Predictions of a model fitted to DFT for real and hypothetical materials (not simulated directly).

ML-DFT (r2SCAN) predicts that crystalline Hf3VC4/Al2O3 (remark: a learned potential made the glass) has a work of separation with slabs frozen at the interface geometry of 1.43 J/m². ML-DFT (r2SCAN) gives largely disordered ReTl/HfO2, with 4.5 interfacial O atoms per nm² (remark: a learned potential made the glass) a work of separation with slabs frozen at the interface geometry of 1.73 J/m². ML-DFT (r2SCAN) predicts that La on amorphous Al2O3 (remark: a learned potential made the glass) has a work of separation with slabs frozen at the interface geometry of 3.19 J/m². ML-DFT (r2SCAN) predicts that crystalline Zr3TaC4/Al2O3 (remark: a learned potential made the glass) has a work of separation with slabs frozen at the interface geometry of 1.37 J/m². ML-DFT (r2SCAN) gives crystalline WAlC2/ZrO2, with 2 interfacial O atoms per nm² (remark: a learned potential made the glass) a work of separation with slabs frozen at the interface geometry of 3.57 J/m². ML-DFT (r2SCAN) gives largely disordered PtTi/HfO2, with 7 interfacial O atoms per nm² (remark: a learned potential made the glass) a work of separation with slabs frozen at the interface geometry of 4.08 J/m². ML-DFT (r2SCAN) predicts that Sr3Au/SiO2 (remark: a learned potential made the glass) has a work of separation with slabs frozen at the interface geometry of 2.56 J/m². ML-DFT (r2SCAN) predicts that crystalline Lu3Ir/HfSiO4, with 7 interfacial O atoms per nm² (remark: a learned potential made the glass) has a work of separation with slabs frozen at the interface geometry of 2.91 J/m². ML-DFT (r2SCAN) predicts that CaCo on amorphous SiO2 (remark: a learned potential made the glass) has a work of separation with slabs frozen at the interface geometry of 2.16 J/m². ML-DFT (r2SCAN) gives crystalline Ni3V/HfSiO4, with 7 interfacial O atoms per nm² (remark: a learned potential made the glass) a work of separation with slabs frozen at the interface geometry of 1.79 J/m². ML-DFT (r2SCAN) gives crystalline Hf3NbN4/HfO2, with 4.5 interfacial O atoms per nm² (remark: a learned potential made the glass) a work of separation with slabs frozen at the interface geometry of 5.35 J/m². ML-DFT (r2SCAN) predicts that Cr3Hf/SiO2 (remark: a learned potential made the glass) has a work of separation with slabs frozen at the interface geometry of 2.38 J/m². ML-DFT (r2SCAN) gives crystalline Ru3Tc/ZrO2 (remark: a learned potential made the glass) a work of separation with slabs frozen at the interface geometry of 1.92 J/m². ML-DFT (r2SCAN) predicts that InNi/HfO2 (remark: a learned potential made the glass) has a work of separation with slabs frozen at the interface geometry of 0.51 J/m². ML-DFT (r2SCAN) predicts that largely disordered Hf3Rh/Al2O3 (remark: a learned potential made the glass) has a work of separation with slabs frozen at the interface geometry of 4.09 J/m². ML-DFT (r2SCAN) gives Pd3Mo/SiO2 (remark: a learned potential made the glass) a work of separation with slabs frozen at the interface geometry of 0.38 J/m². ML-DFT (r2SCAN) predicts that Si3Pt/HfO2 (remark: a learned potential made the glass) has a work of separation with slabs frozen at the interface geometry of 2.25 J/m². ML-DFT (r2SCAN) gives Ni3Al/ZrO2 (remark: a learned potential made the glass) a work of separation with slabs frozen at the interface geometry of 2.04 J/m². ML-DFT (r2SCAN) predicts that Ba3Rh on amorphous HfSiO4 with 7 O/nm² between them (remark: a learned potential made the glass) has a work of separation with slabs frozen at the interface geometry of 2.26 J/m². ML-DFT (r2SCAN) predicts that crystalline Mo3Ba/Al2O3, with 4.5 interfacial O atoms per nm² (remark: a learned potential made the glass) has a work of separation with slabs frozen at the interface geometry of 2.14 J/m². ML-DFT (r2SCAN) predicts that largely disordered CrMg on amorphous ZrO2 with 2 O/nm² between them (remark: a learned potential made the glass) has a work of separation with slabs frozen at the interface geometry of 3.51 J/m². ML-DFT (r2SCAN) predicts that AlRh/HfO2 (remark: a learned potential made the glass) has a work of separation with slabs frozen at the interface geometry of 2.04 J/m². ML-DFT (r2SCAN) gives crystalline MoNbN2/ZrO2 (remark: a learned potential made the glass) a work of separation with slabs frozen at the interface geometry of 2.32 J/m². ML-DFT (r2SCAN) predicts that Os3Lu on amorphous ZrO2 (remark: a learned potential made the glass) has a work of separation with slabs frozen at the interface geometry of 3.56 J/m².